# Predictions of a model fitted to DFT for possibly hypothetical materials (not first-principles results)

Calculations on HfGa3F13 (P-1) (at 300 K) with ML-r2SCAN meta-GGA yield a lattice thermal conductivity κ_l in the absence of isotopic disorder of 3.8 W/m·K.

Calculations on ordered Mn2Zn0.5Cd0.5Mo0.5W0.5O6 (Cc) (at 300 K) with ML-r2SCAN+U yield a lattice thermal conductivity κ_l in the absence of isotopic disorder of 1.75 W/m·K.

With ML-r2SCAN+rVV10, we obtain for Ra2AuP (P-4m2) a Tr(κ_L)/3 of the isotopically pure material at 300 K (BTE, r2SCAN functional) of 1.32 W/m·K.

With ML-r2SCAN+U, we obtain for Sr2FeVO6 (P2_1/c) (at 300 K) a lattice thermal conductivity κ_l in the absence of isotopic disorder of 2.57 W/m·K.

Calculations on Zr2Pt2AlBi (I-42d) (at 300 K) with ML-r2SCAN meta-GGA yield a lattice thermal conductivity κ_l in the absence of isotopic disorder of 9.9 W/m·K.

Calculations on Mn3CaBiO6 (R-3) (at 300 K) with ML-r2SCAN meta-GGA yield a lattice thermal conductivity κ_l in the absence of isotopic disorder of 2.28 W/m·K.

Calculations on Rb2Tm4CoSe2S6 (Cm) (at 300 K) with ML-r2SCAN meta-GGA yield a lattice thermal conductivity κ_l in the absence of isotopic disorder of 2.00 W/m·K.

Calculations on Sr11Pb4Ti10O35 (I4) (temperature: 300) with ML-r2SCAN meta-GGA yield a Tr(κ_L)/3 of the isotopically pure material at 300 K (BTE, r2SCAN functional) of 1.77 W/m·K.

Calculations on Mg3Te4O11 (P-1) (at 300 K) with ML-r2SCAN meta-GGA yield a lattice thermal conductivity κ_l in the absence of isotopic disorder of 2.83 W/m·K.

With ML-r2SCAN meta-GGA, we obtain for LaMoO4Br (Pc) (at 300 K) a lattice thermal conductivity κ_l in the absence of isotopic disorder of 1.11 W/m·K.

Calculations on BaCe2CoO5 (I4/mcm) (at 300 K) with ML-r2SCAN meta-GGA yield a lattice thermal conductivity κ_l in the absence of isotopic disorder of 2.41 W/m·K.

With ML-r2SCAN meta-GGA, we obtain for PtSO4 (platinum(II) sulfate) (P4_2/m) (at 300 K) a lattice thermal conductivity κ_l in the absence of isotopic disorder of 21.8 W/m·K.